According to ML-r2SCAN+rVV10 with HSE06 band edges, Ag (110) deposited on SrZn2As2 (0001) (remark: this method failed a lab check) has an electron injection barrier of 0.68 eV. According to ML-HSE, Cu2GeTe2Se (Cc, no. 9) has a predicted energy gap of 0.35 eV. At the ML-RPBE level, a (10-11)-oriented ZrCu8Au3 surface (R3m, no. 160) shows a DFT-RPBE adsorption energy E_ads of N of -0.04 eV. According to ML-r2SCAN+rVV10, a (010)-oriented Na2Sn(Se4)(OH)6·6H2O surface (P-1, no. 2) (from the bulk band edges) has an ionization potential of 4.96 eV. According to ML-r2SCAN+U, Cu3AlO6 (P-1, no. 2) (at 300 K) has an isotopically pure lattice thermal conductivity of 20.6 W/(m K). At the ML-r²SCAN level, W15NiIn48 (Fmm2, no. 42) shows a formation energy from the elements of 0.13 eV atom⁻¹. At the ML-r2SCAN with HSE06's shift level, melt-quenched amorphous Ge39Se19S42 (remark: a learned potential made the glass; this method failed a lab check) shows a predicted optical band gap E_g from the Tauc plot of 1.71 eV. At the ML-r2SCAN+rVV10 level, melt-quenched amorphous 46Ga2O3·39Ta2O5·15La2O3 (remark: a learned potential made the glass) shows a ΔE_f of -2.73 eV atom⁻¹.